Crystal	Method	Remark	Electron barrier height [eV]
SiGe(100)/Pt$_3$Si interface	ML-r2SCAN with HSE06 band edges	this method failed a lab check	0.82
GaN(10-10)/PdCu$_3$ interface	ML-r2SCAN with HSE06 band edges	this method failed a lab check	1.48
Si(110)/AuCu interface	ML-r2SCAN with HSE06 band edges	this method failed a lab check	0.66
diamond(110)/Sr interface	ML-r2SCAN with HSE06 band edges	this method failed a lab check	3.87
AlN(10-10)/Rh$_2$Sn interface	ML-r2SCAN with HSE06 band edges	this method failed a lab check	3.22
YCu2 on ZnO(000-1)	ML-r2SCAN with HSE06 band edges	this method failed a lab check	-0.04
Nb3Au on AlSb(001)	ML-r2SCAN with HSE06 band edges	this method failed a lab check	0.99
AlN(0001)/Ta$_2$B interface	ML-r2SCAN with HSE06 band edges	this method failed a lab check	2.55
HfNi2Si2 on c-BN(110)	ML-r2SCAN with HSE06 band edges	this method failed a lab check	2.88
H-terminated diamond(110)/IrSi interface	ML-r2SCAN with HSE06 band edges	this method failed a lab check	4.91
AlP(110)/HfRh interface	ML-r2SCAN with HSE06 band edges	this method failed a lab check	0.63
Si(110)/Sc$_5$Si$_3$ interface, with Ge segregation	ML-r2SCAN with HSE06 band edges	this method failed a lab check	0.25
AlSb(001)/LaS interface	ML-r2SCAN with HSE06 band edges	this method failed a lab check	1.09
4H-SiC(000-1)/Nb$_3$Te interface	ML-r2SCAN with HSE06 band edges	this method failed a lab check	1.43
InGaP$_2$(110)/NbRh$_3$ interface	ML-r2SCAN with HSE06 band edges	this method failed a lab check	0.83
ZnTe(001)/ScGa interface	ML-r2SCAN with HSE06 band edges	this method failed a lab check	1.03
GaP(100)/Ni$_2$P interface	ML-r2SCAN with HSE06 band edges	this method failed a lab check	1.30
Si(100)/ScGe interface, with Be segregation	ML-r2SCAN with HSE06 band edges	this method failed a lab check	0.24
ZnO(0001)/MoIr interface	ML-r2SCAN with HSE06 band edges	this method failed a lab check	0.44
ZrNi2Ga on Si(110), with segregated Hf	ML-r2SCAN with HSE06 band edges	this method failed a lab check	0.33
β-Ga$_2$O$_3$(100)/V$_3$Sn interface	ML-r2SCAN with HSE06 band edges	this method failed a lab check	0.39
InGaP$_2$(110)/Hf$_2$Si interface	ML-r2SCAN with HSE06 band edges	this method failed a lab check	0.75
OsO2 on AlN(000-1)	ML-r2SCAN with HSE06 band edges	this method failed a lab check	3.90
AlGaN$_2$(000-1)/PtBi interface	ML-r2SCAN with HSE06 band edges	this method failed a lab check	2.97
MoP on 3C-SiC(001)	ML-r2SCAN with HSE06 band edges	this method failed a lab check	0.46
4H-SiC(000-1)/ScAs interface	ML-r2SCAN with HSE06 band edges	this method failed a lab check	2.25
Zr3In on GaN(0001)	ML-r2SCAN with HSE06 band edges	this method failed a lab check	0.91
BP(001)/ZrNi interface	ML-r2SCAN with HSE06 band edges	this method failed a lab check	0.99
BeTe(001)/PdSn$_3$ interface	ML-r2SCAN with HSE06 band edges	this method failed a lab check	1.78
Zr5Ge3 on O-terminated diamond(111)	ML-r2SCAN with HSE06 band edges	this method failed a lab check	3.62
SiGe(110)/ZrRu$_2$ interface	ML-r2SCAN with HSE06 band edges	this method failed a lab check	0.58
GaN(000-1)/LaSi$_2$ interface	ML-r2SCAN with HSE06 band edges	this method failed a lab check	0.72